Machine-learning estimates, not calculations

Q: What does surrogate HSE06 give for Be on Al's site next to interstitial Fe in wurtzite AlN?
A: The charge-conserving binding energy for Be_Al(0) + Fe_i(+3) → Be_Al–Fe_i(+3) is 1.59 eV.